Crystal & Symmetry & Case & Functional & Defect formation energy [eV] \\
\hline
Cu$_2$CdSnSe$_4$ (copper cadmium tin selenide) & I$\bar{4}$2m, #121 & neutral $\mathrm{V_{Sn}}$, Sn-rich limit & ML-r2SCAN+rVV10 & 2.94 \\
LiInO$_2$ (lithium indate) & R$\bar{3}$m, #166 & neutral $\mathrm{V_{Li}}$, Li-rich limit & ML-r2SCAN & 4.85 \\
CuCd$_2$AlTe$_4$ & I$\bar{4}$2m, #121 & neutral $\mathrm{V_{Cu}}$, Cu-rich limit & ML-r2SCAN & 0.35 \\
Hf17TaC9N3 & Pbam & neutral N vacancy, N-rich & ML-r2SCAN & 3.70 \\
NiIrSbZn & F$\bar{4}$3m, #216 & neutral $\mathrm{V_{Sb}}$, Sb-rich limit & ML-r2SCAN & 0.39 \\
Ce4Ni9Al27 & C2/c & neutral Ni vacancy, Ni-rich & ML-r2SCAN & 2.04 \\
SrY3Al2Ni2O12 & P1 & neutral O vacancy, O-rich & ML-r2SCAN & 1.74 \\
Sr2TeSe & R-3m & neutral Se vacancy, Se-rich & ML-r2SCAN+rVV10 & 5.29 \\
Ca$_5$Sn$_4$ & C2/m, #12 & neutral $\mathrm{V_{Sn}}$, Sn-rich limit & ML-r2SCAN & 1.66 \\
Sr3IrO5 & P-1 & neutral O vacancy, O-rich & ML-r2SCAN & 3.61 \\
Ti$_8$N$_5$ & R$\bar{3}$m, #166 & neutral $\mathrm{V_{N}}$, N-rich limit & ML-r2SCAN & 3.75 \\
Al$_3$Si$_2$ & P4/mbm, #127 & neutral $\mathrm{V_{Si}}$, Si-rich limit & ML-r2SCAN & 0.72 \\